Estimates from a network trained on simulations:

K3Er2Br9 (R-3c, #167) was studied in ML-r²SCAN+rVV10, where its average electron effective mass equals 3 m0.